Estimated by a model fitted to DFT

Fd-3m ZrW2(110) on P63/mcm Hf5Si3(10-10) by ML-predicted r2SCAN+rVV10 => work of separation 6.04 J/m²
P-6m2 MoP(10-10) on F-43m SiC(110) by ML-predicted r2SCAN+rVV10 (remark: this method failed a lab check: work of separation) => work of separation 2.79 J/m²
MgAl2O4(110)/GdScO3(001) interface by ML-predicted r2SCAN+rVV10 => work of separation 2.84 J/m²
Cmc21 Ge2ON2(110) on Cm ScAl3N4(010) [wurtzite (11-20)] by ML-predicted r2SCAN+rVV10 => work of separation 3.27 J/m²
Pm-3m FeCo(110) on R-3m BaGeF6(11-20) by ML-predicted r2SCAN+rVV10 (remark: this method failed a lab check: work of separation) => work of separation 0.6 J/m²
Ti2C(110)/cubic GeTe(100) interface by ML-predicted r2SCAN+rVV10 (remark: this method failed a lab check: work of separation) => work of separation 3.79 J/m²
ZrTe3(001)/ZrW2(100) interface by ML-predicted r2SCAN+rVV10 => work of separation 2.44 J/m²
TaGe2(10-10)/ScRh3(100) interface by ML-predicted r2SCAN+rVV10 => work of separation 4.66 J/m²
Ra(100)/Al(111) interface by ML-predicted r2SCAN+rVV10 => work of separation 1.04 J/m²
Pm-3m MgPd(110) on Im-3m Cs(100) by ML-predicted r2SCAN+rVV10 => work of separation 0.79 J/m²
Pnma ZrPtGe(101) on Fm-3m Ni(110) by ML-predicted r2SCAN+rVV10 => work of separation 3.72 J/m²
BaAl2O4(10-10)/FeGa3(111) interface by ML-predicted r2SCAN+rVV10 => work of separation 1.28 J/m²